{"compound": "Gd2SiO5 (gadolinium oxyorthosilicate)", "space_group": "No. 62", "method": "ML-DFT-PBEsol", "optical reflectivity at photon energies below Eg": 0.114}
{"compound": "CdNi4O5", "space_group": "No. 52", "method": "ML-r²SCAN+U and HSE06", "optical reflectivity at photon energies below Eg": 0.149}
{"compound": "Ge(AsO4)F", "space_group": "No. 62", "method": "ML-DFT-HSE06", "optical reflectivity at photon energies below Eg": 0.070}
{"compound": "SbS2", "space_group": "C2", "method": "ML-DFT-HSE06", "optical reflectivity at photon energies below Eg": 0.246}
{"compound": "aluminate sodalite Sr4Al6O12Se", "method": "ML-DFT-HSE06", "optical reflectivity at photon energies below Eg": 0.0577}
{"compound": "Zn2P2Se6", "space_group": "R-3", "method": "ML-r²SCAN and r²SCAN+rVV10", "optical reflectivity at photon energies below Eg": 0.226}
{"compound": "Sr3Tl2V4F18", "space_group": "No. 160", "method": "ML-DFT-HSE06", "optical reflectivity at photon energies below Eg": 0.0519}
{"compound": "GdYO2S", "space_group": "No. 156", "method": "ML-DFT-HSE06", "optical reflectivity at photon energies below Eg": 0.134}
{"compound": "KTl2In3F12", "space_group": "R-3m", "method": "ML-DFT-r2SCAN", "optical reflectivity at photon energies below Eg": 0.0483}
{"compound": "ordered Mg2Sn0.5Ge0.5", "space_group": "No. 123", "method": "ML-DFT-HSE06", "optical reflectivity at photon energies below Eg": 0.343}
{"compound": "Cd8Se3I7N3", "space_group": "No. 2", "method": "ML-DFT-HSE06", "optical reflectivity at photon energies below Eg": 0.139}
{"compound": "Sr2SnF8", "space_group": "No. 12", "method": "ML-DFT-r2SCAN", "optical reflectivity at photon energies below Eg": 0.0352}